According to ML-HSE06, a (10-14)-oriented rhombohedral Tl2Hf3OF12 surface in R-3m (from the bulk band edges) has a VBM depth below vacuum of 8.46 eV.